Formula	Symmetry	System	Functional	Remark	Result
Ba3Si2As4	#15	-	ML-r2SCAN and r2SCAN+rVV10	-	electronic permittivity 8.7
Tm6MgTi2	#71	-	ML-r2SCAN	-	bulk modulus 50.6 GPa
Ti86B8P6 glass	-	-	ML-r2SCAN	a learned potential made the glass; the modulus is about 15% above a fully relaxed glass's	Young's modulus 110 GPa
ordered Hf0.5Zr0.5CoSb	#6	(001) slab	ML-r2SCAN	-	surface energy 1.95 J/m²
NbMn3Ga2C2	#156	-	ML-r2SCAN	-	estimated band gap 0.00 eV
SiO2–TiO2–La2O3 glass (67.8 mol% SiO2, 23 mol% TiO2, 9.3 mol% La2O3)	-	-	an ML model of a learned potential	-	density 3.23 g/cm³
trigonal silver subfluoride (10-10) with a fcc platinum(111) overlayer	-	-	ML-r2SCAN+rVV10	this method failed a lab check	work of separation 1.92 J/m²
Te44Ge29As19Ti8 glass	-	-	ML-r2SCAN+rVV10	a learned potential made the glass	density 5.23 g/cm³
tetragonal terbium oxytelluride (102) with an orthorhombic RbO(011) overlayer	-	-	ML-r2SCAN+rVV10 with HSE06 band edges	4f levels left out	valence offset (film less substrate) -0.34 eV
amorphous Na81Cu10P9 oxide	-	-	ML-r2SCAN+rVV10	a learned potential made the glass	formation energy -1.92 eV/atom
Si46Te31Se23 glass	-	-	ML-r2SCAN+rVV10	a learned potential made the glass	Young's modulus 25.2 GPa
C6H5Tl2NaS7	#2	vacancy on the hydrogen sublattice	ML-r2SCAN+rVV10 with HSE06 band edges	further charges may be stable	transition level above valence band (+1/0) 0.94 eV
HgTe2	#205	bromine substituting for tellurium	ML-r2SCAN+rVV10 with HSE06 band edges	further charges may be stable	transition level above valence band (+1/0) 0.19 eV
I4/mmm MoSi2(001) on P-3m1 Pr2O2S(0001)	-	-	ML-r2SCAN+rVV10 with HSE06 band edges	this method failed a lab check; 4f levels left out	electron barrier 1.02 eV
amorphous Sb75La25 oxide	-	-	ML-HSE06	a learned potential made the glass	estimated gap with tail states 3.86 eV
NaLiLaSbP	C2/m	-	ML-r2SCAN	-	electron effective mass 0.47 electron masses
nickel(001)/Ta-ended tantalum diboride (0001)	-	-	ML-r2SCAN+rVV10	this method failed a lab check	work of separation 5.77 J/m²
junction between In0.5625Al0.1875Ga0.25As and In0.1875Al0.6875Ga0.125As on GaSb(001)	-	-	ML-HSE06 with spin–orbit coupling	this method failed a lab check	hole barrier from the first layer into the second 0.11 eV
Ca3MgSi	#63	-	ML-r2SCAN	-	plasma frequency 2.72 eV
CaNiIn2	#63	-	ML-r2SCAN	-	shear modulus 34.0 GPa
Pt5Ti3O16	#65	-	ML-G0W0 with spin-orbit coupling	-	estimated band gap 1.42 eV
Rb6Be8O11	P-1	at 300 K	ML-r2SCAN	-	isotopically pure lattice thermal conductivity 1.18 W/(m K)
HfSi on β-Ga2O3(-201)	-	-	ML-r2SCAN	-	interface energy -2.30 J/m²
Y4Ni3ZrO14	#166	-	ML-r2SCAN+U	without LO-TO splitting	highest zone-center phonon 693 cm⁻¹
AlTaO4	#13	hydrogen in an interstitial position	an ML model of the study of a defect (r2SCAN, against HSE06's band edges, with one trapped carrier's self-interaction removed)	further charges may be stable	defect's formation energy in mid-gap, under the growth that favours it 0.40 eV
tetragonal Cu2HgSiTe4(001) with a rock-salt nickel oxide (100) overlayer	-	-	ML-r2SCAN+rVV10	this method failed a lab check	work of separation 0.79 J/m²
cubic niobium monoxide (110) contact on zinc-blende aluminum antimonide (100)	-	-	ML-r2SCAN+rVV10 with HSE06 band edges	this method failed a lab check	electron barrier 0.99 eV
SmTa5Si2C2	#65	(010) slab	ML-RPBE	-	adsorption energy of O by RPBE -1.81 eV
SrYAl3Si3Au4	#191	-	ML-r2SCAN	-	mean linear thermal expansion at 300 K 11.2 ppm/K
Ta2O5–SiO2–HfO2 glass (29 mol% Ta2O5, 37.4 mol% SiO2, 33.5 mol% HfO2)	-	-	ML-r2SCAN	a learned potential made the glass	static dielectric constant 11.9
C17H17NO4Mg	#5	vacancy on the nitrogen sublattice	ML-DD-RSH-CAM	further charges may be stable	transition level above valence band (+1/0) 1.46 eV
Cr2GeAs	#31	-	ML-r2SCAN	-	shear modulus 65 GPa